Neural-network predictions for materials that may not exist

At the ML-HSE06 hybrid DFT level, CdAlAsSe (space group R3m) shows an ε∞ of 7.19. According to ML-r2SCAN+U+rVV10 and HSE06, NiSe2O4·2H2O (space group C2/c) has an ε∞ of 3.07. At the ML-r2SCAN+U and HSE06 level, the barium bismuth oxide Ba2Bi2O5 (space group Pbam) shows an ε∞ of 4.73. At the ML-HSE06 hybrid DFT level, the strontium bismuth aluminum telluride SrBiAlTe4 (space group P4/nbm) shows an ε∞ of 10.4. According to ML-HSE06 hybrid DFT, Sr4Cd4Sb3AsF4 (space group P4/nmm) has an ε∞ of 7.74. At the ML-r2SCANh level, AgYSe2 (space group P212121) shows an ε∞ of 7.13. According to ML-r2SCAN meta-GGA, Li2BaCa(PO4)2 (space group P6_1) has an ε∞ of 2.77. At the ML-HSEsol level, the thallium niobium selenide Tl3NbSe4 (space group I-43m) shows an ε∞ of 7.43. At the ML-HSE06, on the structure from r2SCAN+U level, Ca6Hf8N6O13 (space group R32) shows an ε∞ of 4.55. According to ML-r2SCAN meta-GGA, NaLi2La2Mg2CdP5 (space group C2/c) has an ε∞ of 9.0. According to ML-r2SCAN meta-GGA, Na4Li2Hf2TiMn3S12 (space group R-3c) has an electronic part of the relative permittivity at the r²SCAN level of 7.23. At the ML-HSE06 hybrid DFT level, MnZnSO6 (space group P-31c) shows an ε∞ of 4.79. At the ML-HSE06 hybrid DFT level, HfSb2Se6 (space group R3) shows an ε∞ of 11.2. According to ML-r2SCAN meta-GGA, LiNaNbOF5 (space group P4/nmm) has an ε∞ of 2.14. According to ML-PBE0, Pr4O4Se3 (space group Amm2) has an ε∞ of 6.53. At the ML-r2SCAN meta-GGA level, CsRbVAgO4 (space group Fddd) shows an electronic part of the relative permittivity at the r²SCAN level of 3.20.